According to ML-r²SCAN, Ra2ZrCo2B2Pt2 in I4/mmm has a crystal binding energy relative to isolated atoms of 5.1 eV per atom.

According to ML-r²SCAN+rVV10, BiBaKH₆ in P6̄m2, No. 187 has a crystal binding energy relative to isolated atoms of 2.5 eV per atom.

According to ML-r²SCAN, In₅Ir in I4/mcm, No. 140 has a crystal binding energy relative to isolated atoms of 3.4 eV per atom.

At the ML-r²SCAN level, Ir3InAl2 in P4/mmm shows a crystal binding energy relative to isolated atoms of 5.9 eV per atom.

At the ML-r²SCAN level, Hf2N in P-31m shows a crystal binding energy relative to isolated atoms of 7.2 eV per atom.

At the ML-r²SCAN level, AlLuTe₄Se₂O₁₇ in I4̄3m, No. 217 shows a crystal binding energy relative to isolated atoms of 4.2 eV per atom.

According to ML-r²SCAN, Ga₃PaSc₁₀C₅ in P2/c, No. 13 has a crystal binding energy relative to isolated atoms of 5.6 eV per atom.

At the ML-r²SCAN+rVV10 level, Ag₃Al₇S₁₂ in I4̄2m, No. 121 shows a crystal binding energy relative to isolated atoms of 4.3 eV per atom.

At the ML-r²SCAN+rVV10 level, Ti₄PuBaTe₂S₈ in Cmcm, No. 63 shows a crystal binding energy relative to isolated atoms of 5.1 eV per atom.

At the ML-r²SCAN+rVV10 level, indium(I) selenide in P2₁/c, No. 14 shows a crystal binding energy relative to isolated atoms of 3.1 eV per atom.

According to ML-r²SCAN, Ga₃Ru₂La₂ in C2/m, No. 12 has a crystal binding energy relative to isolated atoms of 4.7 eV per atom.

At the ML-r²SCAN+rVV10 level, Sn₂AgCuIn₆Ge₂Se₁₆ in P3̄1m, No. 162 shows a crystal binding energy relative to isolated atoms of 3.4 eV per atom.